Values estimated by a neural network (not first-principles results)

[ML-DFT-r2SCAN] AgHg2GaS4 (I-42m): Tr(κL)/3 of the isotopically pure material at 300 K (BTE, r2SCAN functional) = 0.45 W/m-K
[ML-r2SCAN+rVV10] lithium strontium gallium nitride (LiSrGaN2) (#12), temperature: 300: Tr(κL)/3 of the isotopically pure material at 300 K (BTE, r2SCAN functional) = 6.6 W/m-K
[ML-r2SCAN+rVV10] lead bismuth oxide (PbBi12O20) (#197): Tr(κL)/3 of the isotopically pure material at 300 K (BTE, r2SCAN functional) = 1.12 W/m-K
[ML-DFT-r2SCAN] calcium samarium osmium oxide (CaSm2OsO6) (#14), T/K = 300: lattice thermal conductivity without isotope scattering = 3.6 W/m-K
[ML-DFT-r2SCAN] thallium tetrafluoroborate (#62), T/K = 300: lattice thermal conductivity without isotope scattering = 0.55 W/m-K
[ML-DFT-r2SCAN] CsMgP2 (P21/c): Tr(κL)/3 of the isotopically pure material at 300 K (BTE, r2SCAN functional) = 1.67 W/m-K
[ML-DFT-r2SCAN] La4Sc4PW3S10Cl7 (P21/m), temperature: 300: Tr(κL)/3 of the isotopically pure material at 300 K (BTE, r2SCAN functional) = 1.68 W/m-K
[ML-DFT-r2SCAN] RbH2PO3S (#8), T/K = 300: lattice thermal conductivity without isotope scattering = 1.22 W/m-K
[ML-r2SCAN+U] Mn2InSbO6 (P1), at 300 K: lattice thermal conductivity without isotope scattering = 5.9 W/m-K
[ML-DFT-r2SCAN] ScAl7Ga8N16 (Cmc21), at 300 K: lattice thermal conductivity without isotope scattering = 80 W/m-K
[ML-DFT-r2SCAN] LuAP perovskite, T/K = 300: lattice thermal conductivity without isotope scattering = 10.9 W/m-K
[ML-DFT-r2SCAN] ordered Mg1.875Zn0.125C (#216), temperature: 300: Tr(κL)/3 of the isotopically pure material at 300 K (BTE, r2SCAN functional) = 6.7 W/m-K
[ML-DFT-r2SCAN] zinc gallium tantalum nitride (Zn2GaTaN4) (#31), T/K = 300: lattice thermal conductivity without isotope scattering = 44 W/m-K
[ML-r2SCAN+U] PuPb3W2O12 (P21/c), at 300 K: lattice thermal conductivity without isotope scattering = 1.13 W/m-K
[ML-DFT-r2SCAN] silver rhodium vanadium sulfide (Ag2RhV2S6) (#2): Tr(κL)/3 of the isotopically pure material at 300 K (BTE, r2SCAN functional) = 1.84 W/m-K
[ML-DFT-r2SCAN] hafnium zirconium palladium antimonide (HfZr2Pd4Sb4) (#121), T/K = 300: lattice thermal conductivity without isotope scattering = 7.5 W/m-K